ML estimates for materials that may not exist.

ML-r2SCAN run on triclinic Al3Be2Zn2Li3Se10 (001) surface in P1, no. 1 finished: surface energy γ = 0.51 J/m^2